These calculated values have been blurred a little, so none is exact.

Approximate PBE0 | Sc on Hf's site next to W on Hf's site in HfZrO4 (Pc, an ordered alloy) (remark: some electrons of Sc_Hf–W_Hf(-4) may be the host's own; some electrons of W_Hf(-3) may be the host's own) | association energy (positive means attraction) for (Sc_Hf-W_Hf) (q = -4) from Sc_Hf (q = -1) + W_Hf (q = -3) | about -0.46 eV
Turning to v_Pt-mediated Zn_Pt diffusion in platinum, the approximate r²SCAN diffusional activation energy amounts to about 2.32 eV.
Q: What is the approximate HSE06 association energy (positive means attraction) for neutral defects for a missing As atom neighboring a N substitutional on As (VAs–NAs) in gallium arsenide (remark: N_As–v_As can rearrange into a lower defect; v_As can rearrange into a lower defect)? A: about 0.18 eV.
As for a Ta substitutional on Hf neighboring a Sc substitutional on Hf (TaHf–ScHf) in ferroelectric orthorhombic hafnium oxide, the association energy (positive means attraction) for (Sc_Hf-Ta_Hf) (q = -2) from Sc_Hf (q = -1) + Ta_Hf (q = -1) with approximate PBE0 comes out at -0.15 eV.
For a system consisting of gallium substituted for germanium or silicon at the interface of Si₀.₅Ge₀.₅ grown on Si(110) (0.6·10¹⁴ at./cm²) (remark: the alloy is an ordered stand-in), the approximate r²SCAN segregation energy E_seg from the Si₀.₅Ge₀.₅ interior is -0.01 eV.
If approximate HSE06 is used for a N self-interstitial neighboring an Y substitutional on Al (Nᵢ–Y_Al) in aluminum nitride, the resulting donor ionization energy (+1/0) is 3.52 eV.
For the energy change on moving the impurity from bulk silicon to the interface of P in place of Ge or Si at the interface of Ge on Si(001) (1.69×10¹⁴ per cm²), approximate HSE06 yields 0.10 eV.
The rigid work of separation for crystalline Ti3WC4 on amorphous Al2O3 with 2 O/nm² between them (remark: a learned potential made the glass), according to approximate r²SCAN, is 2.1 J/m2.
